Approximate values from a learned model

ML-r²SCAN+rVV10 gives Cmcm La3TaO7(100) on Pmmn Ag3Sn(001) (remark: this method failed a lab check) a work of separation of 0.91 J/m².

ML-r²SCANh predicts that HfO4Po (P21, #4) (remark: without LO-TO splitting) has a top optical phonon of 750 cm⁻¹.

ML-r²SCAN+U and HSE06 predicts that MnSO4 (Pnma) has a static permittivity of 9.0.

ML-r²SCAN+U and HSE06 predicts that Cd2GeS4 (I-42m, #121) has a static permittivity of 8.1.

ML-r2SCAN gives F-terminated diamond(110) covered by VIr an interface energy of -2.19 J/m².

ML-r2SCAN predicts that F13OPSb2 (P21/c, #14) (remark: without LO-TO splitting) has a top optical phonon of 1084 cm⁻¹.

ML-RPBE predicts that a Ge2IrLa3(031) slab (Pmmn, #59) has an adsorption energy of H by RPBE of -0.72 eV.

ML-r2SCAN predicts that a-SiO2/(Y,Te)O_x/a-HfO2 (Y:Te = 75:25 in the interlayer) (remark: a learned potential made the glass; this method failed a lab check; the HfO2 is largely crystalline) has a threshold shift of -0.432 V.

ML-r²SCAN, quasi-harmonic to first order predicts that Mg4NbGe6Ir10 (Im-3m) has a mean linear thermal expansion at 300 K by r2SCAN of 10.1 10⁻⁶/K.

ML-r²SCAN, from the Fermi surface gives Cu2Fe2Sc3Y (P21/m, #11) a mean plasma frequency of 2.31 eV.

ML-r²SCAN+rVV10 gives RhSbTe (Pca21, #29) a mean lattice thermal conductivity with one isotope of each element at 300 K by the Boltzmann equation in r2SCAN of 15.1 W/(m K).

ML-r²SCAN+rVV10 predicts that non-crystalline Si28Al4.9Sr4.5B3.7O29.4N29.4 (remark: a learned potential made the glass) has a density of 2.94 g/cm³.

ML-r2SCAN predicts that an AlSc15Se32Te8(310) slab (I-4, #82) has a surface energy of 0.35 J/m².

ML-HSE06 gives LiBaCl3 (I41/a) a predicted band gap of 6.75 eV.

ML-r²SCAN with HSE06 band edges predicts that C replacing As in AsBePSi (I212121, #24) (remark: further charges may be stable) has a transition level above valence band (0/-1) of 0.05 eV.

ML-r2SCAN predicts that Li2N2Si (I4/mmm, #139) (T/K = 300) has an isotopically pure lattice thermal conductivity of 22.7 W/(m K).

ML-r2SCAN gives 6H-SiC(0001) covered by Au5Sn an interface energy of 1.15 J/m².

ML-r²SCAN+rVV10 gives the MgWO4(110) [P2/c]/BaSnO3(100) [Pm-3m] interface (remark: this method failed a lab check) a work of separation of 1.19 J/m².

ML-r²SCAN+rVV10 gives the GeO2(10-10) [P3121]/SmSI(0001) [R-3m] interface (remark: this method failed a lab check) a work of separation of 0.20 J/m².

ML-r²SCAN+rVV10 predicts that non-crystalline phosphorus silicon hafnium oxide (P0.72Si0.19Hf0.09O2.36) (remark: a learned potential made the glass) has a density of 2.88 g/cm³.

ML-r²SCAN+rVV10 predicts that the (010) surface of Ga2GeO5 (P-1) has an ionization potential of 7.72 eV.

ML-r2SCAN gives Ca2Cu4GaGe3 (P-4m2) an energy of formation of -0.38 eV per atom.

ML-r2SCAN gives a CCaNb(104) slab (P4/nmm, #129) a work function of 3.07 eV.

ML-r²SCAN+rVV10 with HSE06 band edges gives I4/mcm Mo5Si3(100) on Pnma CaZrO3(100) (remark: this method failed a lab check) an electron barrier of 1.48 eV.